Estimates for ideal, clean interfaces

Im-3m Na(110) on P-3m1 CaZn2P2(0001) by estimated r²SCAN+rVV10 (remark: this method failed a lab check: work of separation) -> work of separation W_sep 0.7 J/m²
Fd-3m PrPt2(111) on a Ccce AuSn4(110) substrate by estimated r²SCAN+rVV10 -> work of separation W_sep 2.5 J/m²